* PtSmAs (P6₃/mmc, #194): ML-r2SCAN meta-GGA free-carrier plasma frequency 2.69 eV
* Lu₅Si₃–silicon (001) interface: ML-r2SCAN with HSE06 band edges (remark: this method failed a lab check) n-type SBH 0.18 eV
* gallium nitride (112̄0) [P6₃mc] contacted by silver (100) [Fm3̄m], lattice match 2: ML-r2SCAN+rVV10 with HSE06 band edges (remark: this method failed a lab check) n-type SBH 1.12 eV
* amorphous Ge–Se–S (42 at.% Ge, 53 at.% Se and 5 at.% S): ML-r2SCAN meta-GGA (remark: a learned potential made the glass) low-frequency dielectric constant 13.9
* ZnCaOSe (P6₃mc, #186), (0001) slab: ML-r2SCAN meta-GGA E_vac − E_VBM 5.43 eV
* Co₃Ir₂ (I4/mmm, #139), (118) slab: ML-r2SCAN meta-GGA work function φ 4.92 eV
* MgLi₂Ge₃ (Cmcm, #63): ML-DFT (PBEsol) intrinsic resistivity at 300 K 25.6 uOhm cm
* pentatantalum trisilicide–H-terminated diamond (111) interface: ML-r2SCAN with HSE06 band edges (remark: this method failed a lab check) n-type SBH 4.82 eV
* interface between copper (001) and scheelite-type YLF (101): ML-r2SCAN+rVV10 with HSE06 band edges n-type SBH 4.00 eV
* magnesium fluoride (110) [P4₂/mnm]/Cu₃VS₄ (110) [P4̄3m]: ML-r2SCAN+rVV10 with HSE06 band edges hole barrier from MgF₂ into Cu₃VS₄ -5.81 eV
* La3V2Bi3S2O12 (P-1): ML-HSE06 hybrid DFT estimated electronic band gap 2.56 eV
* NiSrO₂ (I4₁/amd, #141): ML-HSE06 hybrid DFT estimated electronic band gap 3.59 eV
* ordered Ga₀.₃₇₅Al₀.₆₂₅ (Cmmm, #65): ML-r2SCAN meta-GGA bulk modulus B 81 GPa
* SbNbO₈Se₂ (Cmce, #64), (110) slab, from the bulk band edges: ML-HSE06 hybrid DFT E_vac − E_VBM 7.53 eV
* amorphous Zn–Ba–Ge–S (30 at.% Zn, 18 at.% Ba, 31 at.% Ge and 21 at.% S): ML-r2SCAN meta-GGA (remark: a learned potential made the glass) low-frequency dielectric constant 18.3
* SrRh2B2 (Fddd), (111) surface: ML-r2SCAN meta-GGA work function φ 2.76 eV